Estimated by a model fitted to DFT

{"compound": "orthorhombic Si2N2O", "system": "N on the O sublattice with the Cl interstitial as its nearest neighbour", "method": "ML-predicted HSE06", "fixed-charge binding energy for N_O(-1) + Cl_i(+1) → N_O–Cl_i(0) [eV]": 2.48}